Estimates for ideal, clean interfaces

Crystal, Method, Remark, Work of separation [J/m²]
Pm-3n W(100) on R-3m BaTiF6(10-10), ML-predicted r2SCAN+rVV10, this method failed a lab check: work of separation, 0.83
Al3Sc(111)–anti-CdI2-type Nb2C(0001) interface, ML-predicted r2SCAN+rVV10, "this method has passed no lab check, and failed one on pairs that react", 3.86
Pnma NdRhO3(001) on Pnma SrSnO3(001), ML-predicted r2SCAN+rVV10, -, 3.09
SrAg5(0001)/SiO2(101) [P4_12_12] junction, ML-predicted r2SCAN+rVV10, this method failed a lab check: work of separation, 2.09
TiAl(110)/AgScO2(01-12) junction, ML-predicted r2SCAN+rVV10, this method failed a lab check: work of separation, 2.15
VB(010)/CoF2(101) junction, ML-predicted r2SCAN+rVV10, this method failed a lab check: work of separation, 2.66
Ta2GaC(0001)/AlTi4N3(0001) junction, ML-predicted r2SCAN+rVV10, -, 6.12
Pm-3m LaCd(110) on Pm-3m ScAl3(111), ML-predicted r2SCAN+rVV10, -, 1.95
Co2MnAl(111)/YbIn(111) junction, ML-predicted r2SCAN+rVV10, -, 3.05
Co2B(110)/tetragonal HfO2(001) junction, ML-predicted r2SCAN+rVV10, this method failed a lab check: work of separation, 2.2
Fm-3m Pt(100) on P-3m1 AgScSe2(10-10), ML-predicted r2SCAN+rVV10, this method failed a lab check: work of separation, 2.34
TiSe2(0001)/FeAs2(101) junction, ML-predicted r2SCAN+rVV10, this method failed a lab check: work of separation, 0.8
Rh(111)–spinel-type MgGa2O4(001) interface, ML-predicted r2SCAN+rVV10, this method failed a lab check: a work of adhesion's change between two substrates, 1.18
Nb2B3(010)/Co2AlSi2(11-20) junction, ML-predicted r2SCAN+rVV10, -, 3.98
Tl(10-10)/Sn(110) junction, ML-predicted r2SCAN+rVV10, -, 0.97
CuAu3(111)/Pt2B(0001) junction, ML-predicted r2SCAN+rVV10, -, 3.47